Surrogate-model predictions

compound	symmetry	system	theory	result
TiO2	I41/amd	vacancy-mediated Ni diffusion, anatase, on Ti's site, paired with a vacancy of Ti, charge -2	estimated r2SCAN	migration barrier 2.21 eV
BN	-	La on B moving with a neighbouring V_B in charge state -3, zinc-blende	ML-HSE06	kinetic barrier to long-range diffusion 4.04 eV